To the reader: each result here is what a machine-learned model estimates the named functional would give, not a calculation or measurement. Some random noise has been added.

Estimated HSE06 | interstitial Ag next to interstitial C in CaF2 (Fm-3m) | binding energy of the complex (energy released on pairing) for neutral defects | 4.8 eV
Note on an oxygen interstitial defect neighboring an aluminum vacancy in B3 aluminium arsenide: binding energy (positive if they attract) (between neutral defects) with estimated HSE06 is 2.21 eV.
What does estimated HSE06 give for the pairing energy (positive means attraction) for neutral pair from neutral constituents of an Au–Sb defect pair (Au(i)–Sb(Zr)) in HfZrO4 (Pc, alloy with ordered site occupancy)? 3.7 eV.
The estimated HSE06 result for the binding energy (positive if they attract) (between neutral defects) of a vacancy of O next to interstitial Fe in InGaZnO4 (P2/m, an ordered alloy) is about 0.6 eV.
Note on Au substituting for Zn neighboring a Fe interstitial (Au(Zn)–Fe(i)) in ZnTe (No. 216): binding energy (positive if they attract) (between neutral defects) with estimated HSE06 is about 2.3 eV.
For the Pt(i)–Si(Te) complex in zinc-blende cadmium telluride (F-43m, #216), we find the estimated HSE06 complex binding energy for neutral pair from neutral constituents (positive means attraction) to be 2.1 eV.
